Approximate values: calculated results with some random noise added.

The entry for a beryllium dopant on an aluminum site paired with an interstitial hydrogen atom in w-aluminium nitride records the approximate DFT-HSE06 binding energy of the complex (neutral pair from neutral constituents, > 0 is attractive) as about 4.90 eV.
The table lists the approximate PBE0 (0/+) defect level above the top of the valence band for a lanthanum dopant on an aluminum site paired with a zinc dopant on an aluminum site in alpha-aluminium oxide (R-3c) as about 0.6 eV.
According to approximate DFT-HSE06, the barrier to long-range migration in three dimensions for diffusion of the Al_Sn-v_Sn complex in stannic oxide (P42/mnm, rutile, net charge -5) (remark: The guest and the vacancy have formal charges of one sign, so they may repel, and be kept together only by the definition) equals 1.84 eV.
If you need the (2+/3+) defect level above the top of the valence band for an aluminum–nitrogen divacancy in wurtzite aluminium nitride, approximate DFT-HSE06 gives about 0.5 eV.
We consider Mg on Hf's site next to a vacancy of O in monoclinic HfO2 (P21/c), for which the approximate PBE0 binding energy of the complex (Mg_Hf²⁻ + v_O⁰ -> (Mg_Hf–v_O)²⁻, > 0 is attractive) is 0.00 eV.
Within the approximate LDA (VASP, on a learned potential's structure) approximation, the E_seg per defect for a Mo Σ3(111) grain boundary with a vacancy at the loose site takes the value about -2.99 eV.
Checked the approximate DFT-r2SCAN energy to transfer the dopant from the GaN interior to the interface for the Se-on-N substitutional defect at the interface of In0.25Ga0.75N on (0001)-oriented GaN (incorporated dose: 0.95x10^14 at/cm2) and got about -0.78 eV.
Here the metastable (−/0) defect level below the bottom of the conduction band for a carbon dopant on a silicon site in β-trisilicon tetranitride (P63/m) is given by approximate DFT-HSE06 as about 1.82 eV.
For the binding energy of the complex (neutral pair from neutral constituents, > 0 is attractive) of Ge on Ga's site next to Zr on Ga's site in beta-Ga2O3 (C2/m), approximate DFT-HSE06 yields about 0.1 eV.
With approximate r2SCAN+rVV10 with HSE06 band edges, the valence band offset Ev(HfS2) − Ev(Ba2PCl) for HfS2(0001) deposited on Ba2PCl(0001) is -0.82 eV.
Using approximate r2SCAN (VASP, relaxed), we find that the ΦBn shift for a substitutional antimony impurity at the amorphous-Ti0.50Si0.50-on-Si contact (sample 10, atomic plane 1, Si site 2, first shell of 2 Ti and 2 Si) is -0.19 eV.
The binding energy of the complex (Fermi energy at the valence band edge, > 0 is attractive) obtained with approximate DFT-HSE06 for interstitial H next to interstitial H in alpha-Al2O3 (R-3c) (remark: a lower state of H_i–H_i(+3) may be missing) is about 0.57 eV.
The approximate DFT-HSE06 migration barrier Em in the [0 1 0] direction for migration of the lithium interstitial in yttrium trifluoride (Pnma, orthorhombic, singly positive) is about 0.92 eV.
